MgPdZnMn intermetallic (P4/mmm)
functional: ML-DFT-r2SCAN
plasma frequency: 5.65 eV

rubidium palladium zirconium fluoride RbPdZrF7 (Pnna)
functional: ML-DFT-r2SCAN
me*: 31 m₀

cesium zirconium nitride CsZr2N3 (P-3m1)
functional: ML-DFT-r2SCAN
estimated band gap: 1.53 eV

silver zinc indium sulfide AgZn2InS4 (I-42m)
functional: ML-HSEsol
ε(0): 8.5